Predictions of a model fitted to DFT for real and hypothetical materials (not first-principles results).

Calculations on ZnO-CaO-Ta2O5 glass (molar ratio 53:38.9:8.1) with ML-r2SCAN+rVV10 (remark: a learned potential made the glass) yield an energy of formation ΔE_f of -2.5 eV/atom.